Task: estimate the ML-r²SCAN with HSE06 band edges result for a Ca atom occupying a Sr lattice site in SrZn4O5 in I-4m2 (growth conditions giving the lowest defect formation energy) (remark: further charges may be stable).
Answer: defect formation energy at mid-gap -0.01 eV

Task: estimate the ML-r2SCAN result for Be15Al4O21 in Cm.
Answer: predicted Eg 7.21 eV

Task: estimate the ML model of a dielectric-dependent hybrid + spin-orbit coupling result for the BaHfxSn1−xO3 (x = 0.5)/YxBi1−xScO3 (x = 0.5) heterojunction on LaYO3(001) (remark: this method failed a lab check).
Answer: valence band offset (BaHf0.5Sn0.5O3 relative to Y0.5Bi0.5ScO3) -1.08 eV

Q: What does ML-r2SCAN give for a (112)-oriented surface of Cr4Ga2Co3Si7 in P4mm?
A: The specific surface energy is 1.95 J/m2.

Q: What does ML-r²SCAN+rVV10 give for HfN(100)/MoTe2 monolayer?
A: The rigid work of separation is 1.43 J/m2.

Q: What does ML-r²SCAN+rVV10 give for K3ZnBr2Cl3 in P-1?
A: The effective mass of a hole (m*h) is 5.1 m_e.

Q: What does an ML model of the study of adsorption in HSE06+D4 (starting from r²SCAN's structures) give for a (31-1)-oriented surface of Hf4BC2 in C2/m?
A: The H adsorption energy (HSE06+D4) is -1.31 eV.

Task: estimate the ML-r2SCAN result for a (101)-oriented surface of Fe2Rh4ZnIn in P4/mmm.
Answer: electron work function 4.31 eV